{"compound": "PrMoN3", "space_group": "Cmcm", "method": "ML-DFT (r2SCAN)", "remark": "4f levels left out", "predicted band-gap energy [eV]": 1.1}
{"compound": "amorphous La55Si24Zr21 oxynitride with 59% N", "method": "ML-r2SCAN+rVV10", "remark": "a learned potential made the glass", "modulus of elasticity [GPa]": 96}
{"compound": "Mn5Rh4", "space_group": "I4/mmm", "system": "(301) surface", "method": "ML-RPBE", "ΔE_O (RPBE) [eV]": -0.6}
{"compound": "BaSr10Al3CoN11", "space_group": "C2/m", "method": "ML-DFT (r2SCAN)", "static εr": 21}
{"compound": "O2N2Sb", "space_group": "Fdd2", "system": "(111) surface", "method": "ML-DFT (r2SCAN)", "surface formation energy [J m-2]": 0.1}
{"compound": "Li3Sc3ZrS8", "space_group": "R-3m, rhombohedral", "method": "ML-hybrid DFT (HSE06)", "predicted band-gap energy [eV]": 2.2}
{"compound": "Ba2Nb5Ni5Pb4", "space_group": "R3m, rhombohedral", "method": "ML-DFT (r2SCAN)", "Drude plasma frequency [eV]": 1.7}
{"compound": "a-Ga0.09Ge0.07Te0.47Se0.37", "method": "an ML model of a learned potential", "ρ_mass [g/cm3]": 5.0}
{"compound": "Ni3Ga7", "space_group": "Im-3m", "method": "ML-DFT (r2SCAN)", "ρ(300 K) [μΩ cm]": 14}
{"compound": "amorphous hafnium titanium oxynitride (Ti/(Hf+Ti) = 0.26, N/(N+O) = 0.43)", "method": "ML-r2SCAN+rVV10", "remark": "a learned potential made the glass", "energy of formation from the elements [eV atom⁻¹]": -2.8}
{"compound": "(110)-oriented Ag3(PF6)F2 surface", "space_group": "C222, orthorhombic", "method": "ML-r2SCAN+rVV10", "IP [eV]": 6.8}
{"compound": "Ta16V8Sn9C12Se3", "space_group": "P4mm, tetragonal", "method": "ML-DFT (r2SCAN)", "Drude plasma frequency [eV]": 3.2}
{"compound": "(210)-oriented VO4 surface", "space_group": "P4/mcc, tetragonal", "method": "ML-DFT (r2SCAN)", "WF [eV]": 6.5}
{"compound": "(012)-oriented La3Mg4Sc3Zn13 surface", "space_group": "P2_1/c, monoclinic", "method": "ML-DFT (r2SCAN)", "WF [eV]": 3.5}
{"compound": "GaAs/GaAs0.625Sb0.375 on Al0.8125Ga0.1875As(001)", "method": "ML-HSE06 + spin-orbit coupling", "remark": "this method failed a lab check", "electron barrier from GaAs into GaAs0.625Sb0.375 [eV]": 0.1}
{"compound": "Sc4As3S", "space_group": "Pmma", "method": "ML-DFT (r2SCAN)", "G-modulus [GPa]": 64}
{"compound": "Cs4Mg3GeH4Cl10", "space_group": "P-1, triclinic", "method": "ML-hybrid DFT (HSE06)", "predicted band-gap energy [eV]": 5.0}
{"compound": "DyWO4Br", "space_group": "P-1, triclinic", "system": "at 300 K", "method": "ML-DFT (r2SCAN)", "monoisotopic lattice thermal conductivity [W/mK]": 1.4}
{"compound": "IrSb2", "space_group": "P2_1/c, monoclinic", "system": "Mo-for-Sb substitution", "method": "ML-hybrid DFT (HSE06)", "remark": "further charges may be stable", "ε(1+/0) − Ev [eV]": 0.2}
{"compound": "a-SiO2/a-HfO2 heterostructure with a ternary oxide interlayer of 75 cation% Zr and 25 cation% Pm", "method": "ML-DFT (r2SCAN)", "remark": "a learned potential made the glass; this method failed a lab check; the HfO2 is largely crystalline", "shift in threshold voltage [V]": -0.21}
{"compound": "ScCo on AlSb(001)", "method": "ML-DFT (r2SCAN)", "specific interface energy γi [J m-2]": 0.3}
{"compound": "Mg2PbO4", "space_group": "P2_1, monoclinic", "system": "at 300 K", "method": "ML-DFT (r2SCAN)", "monoisotopic lattice thermal conductivity [W/mK]": 6}
{"compound": "a-As0.19Sb0.16Se0.12S0.53", "method": "ML-r2SCAN+D3", "remark": "a learned potential made the glass", "form. energy [eV atom⁻¹]": -0.1}
{"compound": "a-Ge0.11Si0.44Se0.45", "method": "ML-r2SCAN+rVV10", "remark": "a learned potential made the glass", "energy of formation from the elements [eV atom⁻¹]": -0.2}